# ML estimates

tetragonal TiSb2 (110) on top of orthorhombic TlAgTe (101)
functional: ML-r²SCAN+rVV10
remark: this method failed a lab check
interface separation energy: 0.9 J m-2

Ba3In2O6 (I4/mmm), Ba migration by the vacancy mechanism, charge: 2, path: the easiest
functional: ML-HSE06 on a learned potential's paths
activation energy for migration: 1.1 eV

Al0.875Ga0.125As/Si0.3125Ge0.6875 on Al0.375Ga0.625As(001)
functional: ML-HSE06 with spin–orbit coupling
remark: this method failed a lab check
ΔEv (Al0.875Ga0.125As relative to Si0.3125Ge0.6875): -0.9 eV

Ag13Cu27 (P1, no. 1)
functional: ML-r²SCAN
unscreened plasma frequency: 7.2 eV

Mg15Tb16Ti45Zr4 (Cm, no. 8)
functional: ML-r²SCAN
room-temperature resistivity: 224 micro-ohm cm

Co(0001) on YAlO3(001) (orthorhombic perovskite structure)
functional: ML-r²SCAN+rVV10 with HSE06 band edges
barrier height ΦBn: 3.4 eV

MgRh/AlN (10-10) interface
functional: ML-r²SCAN with HSE06 band edges
remark: this method failed a lab check
barrier height ΦBn: 3.0 eV

B12H12Tl2 (Fm-3, no. 202)
functional: ML-r²SCAN
average electron effective mass: 1.0 m₀